Properties predicted by machine learning for materials that may not exist

## Mn₃Fe₄Cu₅NiO₁₈ (F4̄3m, cubic), at T = 300 K
ML-r2SCAN+U results
median MFP of heat-carrying phonons: 56 nm

## CsYMgTe3 (Cmcm), at 300 K
ML-r2SCAN+rVV10 results
median MFP of heat-carrying phonons: 13 nm